# Neural-network predictions for possibly hypothetical materials

With ML-r2SCAN, we obtain for Ni6Fe5V (C2/m) a resistivity times mean free path along best axis of 11 ×10⁻¹⁶ Ω m².
With ML-r2SCAN, we obtain for PbMg3Na6Cl14 (P1) a distance to the next conduction band of 0.2 eV.